Approximate values from a learned model for real and hypothetical materials:

Calculations on Tl3YLa2Sr3 in Pn-3 with ML-DFT (r2SCAN) yield a localised surface plasmon Q factor (−ε_1/ε_2) for 633 nm light of 0.23. With ML-DFT (r2SCAN), we obtain for Sc5Ga6Al in Immm a localised surface plasmon Q factor (−ε_1/ε_2) for 633 nm light of 0.05.